compound & method & remark & CBO (GaAs − Si) [eV] \\
\hline
interface of Si with GaAs (substrate: Si0.5Ge0.5(001)) & ML-HSE06+SOC & this method failed a lab check & 0.60 \\